Machine-learning estimates, not calculations

Cr(110)/Al2SiO5(001) interface by surrogate r2SCAN+rVV10 (remark: this method failed a lab check: a work of adhesion's change between two substrates) -> interface separation energy 1.56 J/m²